Machine-learning estimates, not calculations

## I-42m Ag2ZnSnS4(001) on F-43m ZnSe(110)
ML-estimated r2SCAN+rVV10 results
separation work: 0.44 J/m^2

## P-3m1 BaMg2P2(0001) on P-3m1 HfS2(0001)
ML-estimated r2SCAN+rVV10 results
separation work: 0.56 J/m^2

## Fe(110) on B-ended YB2(0001) (aluminium diboride structure)
ML-estimated r2SCAN+rVV10 results
remark: this method has passed no lab check, and failed one on pairs that react
ideal work of separation (W_sep): 5.71 J/m^2

## I4/m Ti5Se4(110) on Cmcm Pd3S(001)
ML-estimated r2SCAN+rVV10 results
separation work: 1.66 J/m^2

## IrSi (101)/hexagonal La (0001)
ML-estimated r2SCAN+rVV10 results
separation work: 3.21 J/m^2

## Pd3Te2 (010)/Ni2B (101)
ML-estimated r2SCAN+rVV10 results
separation work: 2.74 J/m^2

## Ir (111)/Ag2BaGeS4 (001)
ML-estimated r2SCAN+rVV10 results
remark: this method failed a lab check: work of separation
separation work: 1.61 J/m^2

## Cu (111)/Ta-terminated TaB2 (0001)
ML-estimated r2SCAN+rVV10 results
remark: this method has passed no lab check, and failed one on pairs that react
ideal work of separation (W_sep): 4.39 J/m^2